Estimated by a model fitted to DFT

Formula & Case & Theory & Migration barrier [eV] \\
\hline
zinc blende ZnS & silicon diffusing interstitially, 2+ charge state & surrogate DFT (r2SCAN) & 1.11 \\
fluorite-type nickel disilicide & diffusion of the O$_{\mathrm{Si}}$-Vac$_{\mathrm{Si}}$ complex & ML-DFT (r2SCAN) & 1.7 \\
zinc blende cadmium(II) telluride & niobium diffusing interstitially, neutral charge state & surrogate DFT (r2SCAN) & 0.76 \\
3C-carborundum & diffusion of the Mo$_{\mathrm{Si}}$-Vac$_{\mathrm{Si}}$ complex, 1- charge state & surrogate hybrid DFT (HSE06) & 4.36 \\